NaSbO$_3$/CaSn$_x$Ge$_{1-x}$O$_3$ (x = 0.5) grown on SrTiO$_3$(001)
functional: an ML model of a dielectric-dependent hybrid + SOC
remark: this method failed a lab check
valence band offset (NaSbO$_3$ relative to CaSn$_{0.5}$Ge$_{0.5}$O$_3$): -0.32 eV

Ni2In-type strontium dihydride
functional: ML-HSE
predicted E$_{gap}$: 2.37 eV